Machine-learning estimates, not calculations

## monoclinic zirconium oxide (P2$_1$/c), N at an interstitial site neighboring a F-for-O substitution
ML-estimated HSE06 results
remark: shallow levels aren't counted
(+3/+2) level relative to the valence band maximum: 1.85 eV

## HfO2 (Pca21), Mg on Hf's site next to Sn on Hf's site
estimated HSE06 results
remark: shallow levels aren't counted
(+1/0) level relative to the valence band maximum: 0.77 eV

## wurtzite zinc(II) oxide (P6$_3$mc), Cr at an interstitial site neighboring an As-for-O substitution
ML-estimated HSE06 results
remark: shallow levels aren't counted
(+3/+2) level relative to the valence band maximum: 0.19 eV

## α-quartz germanium oxide (P3$_1$21), Ge-site vacancy neighboring a Ca-for-Ge substitution
ML-estimated HSE06 results
remark: shallow levels aren't counted
(-1/-2) level relative to the valence band maximum: 3.14 eV

## ZB gallium(III) arsenide, Li-for-Ga substitution neighboring an In-for-Ga substitution
ML-HSE06 results
remark: shallow levels aren't counted
(-1/-2) level relative to the valence band maximum: 0.33 eV

## α-aluminium oxide, Cr at an interstitial site neighboring a Si-for-Al substitution
ML-predicted HSE06 results
remark: shallow levels aren't counted
(-2/-3) level relative to the valence band maximum: 7.76 eV

## 2H-tungsten disulphide (P6$_3$/mmc), Fe at an interstitial site neighboring Cl at an interstitial site
ML-HSE06 results
remark: shallow levels aren't counted
(+2/+1) level relative to the valence band maximum: 0.14 eV

## wurtzite AlN (P63mc), Ag on Al's site next to Te on N's site
estimated HSE06 results
remark: shallow levels aren't counted
(+3/+2) level relative to the valence band maximum: 0.5 eV